Machine-learned estimates follow: all values approximate what the named method would give, and none is a calculation or measurement. Some random noise has been added.

With the surrogate DFT-r2SCAN functional, the interface segregation energy (lowest-energy interface site minus semiconductor bulk site) for the PdCu (relaxed from COD 9008813)/Ge(100) heterointerface hosting Bi occupying one Ge site (remark: an idealized interface) works out to -1.47 eV.
For the Fe_i defect at the PdCu3/Si(111) interface (remark: an idealized interface), we find the surrogate DFT-r2SCAN segregation energy (minimum dopant energy over interface sites minus its energy within the semiconductor) to be -1.9 eV.
Going by surrogate DFT-r2SCAN, the best-site segregation energy for a single Te atom replacing Si at the interface that Si(100) forms with VGe2 (remark: an idealized interface) should be -2.0 eV.
The table lists the surrogate DFT-HSE06 binding energy of the complex (neutral defects, positive means attraction) for the molybdenum-sulfur pair (Mo_{Ga}–S_{i}) in wurtzite gallium(III) nitride (P63mc) as 1.9 eV.
For a system consisting of a B–Al defect pair (B_i–Al_C) in diamond (C), the surrogate DFT-HSE06 association energy (neutral defects, isolated defects minus complex) is 7.5 eV.
